Output of a DFT surrogate for possibly hypothetical materials (not calculations)

palladium(001)/wurtzite-structured gallium nitride (11$\bar{2}$0)
functional: ML-r²SCAN+rVV10 with HSE06 band edges
n-type Schottky barrier: 1.63 eV